Estimates from a network trained on simulations for materials that may not exist (not calculations)

Crystal  Space group  Case  Functional  Remark  Result
La2PtGa  P21/m  -  ML-r²SCAN  -  estimated band gap 0.00 eV
amorphous La50Si26Nb24 oxide  -  -  ML-r2SCAN+rVV10  a learned potential made the glass  density 5.13 g/cm³
Pb3S2Br2  #12  -  ML-r2SCAN+rVV10  -  bulk modulus 26.3 GPa
Bi2Te2S  #164  migration of the sulfur vacancy, ion charge: -2, path: the easiest  ML-r2SCAN+rVV10 on a learned potential's paths  -  migration barrier 1.47 eV
ordered Al1.5Ga0.5Si(10-10) surface  #191  -  ML-r²SCAN  -  surface energy 0.71 J/m²
Cu4HfO(010) surface  #15  -  ML-r²SCAN  -  work function 4.48 eV
KSb  #14  Te_Sb  ML-HSE  further charges may be stable  transition level above valence band (+1/0) 0.66 eV
orthorhombic BaPdS2(010)/orthorhombic Rb2ZnCl4(001) interface  -  -  ML-r2SCAN+rVV10 with HSE06 band edges  -  valence offset (film less substrate) 3.30 eV
InHf4C  #97  -  ML-r²SCAN  -  resistivity at 300 K 58 μΩ cm
Ge0.78125Si0.21875/Si0.4375Ge0.4375Sn0.125 heterojunction, pseudomorphic on Ge(110)  -  -  ML-HSE06 with spin–orbit coupling  this method failed a lab check  hole barrier from the first layer into the second 0.01 eV
Al4ScY(100) surface  #216  -  an ML model of the study of adsorption in HSE06+D4 (starting from r2SCAN's structures)  -  adsorption energy of O by HSE06+D4 -2.63 eV
amorphous La0.6Al0.4O1.5 in contact with InP  -  -  ML-r2SCAN with hybrid band edges  a learned potential made the glass; this method failed a lab check  electron barrier 2.74 eV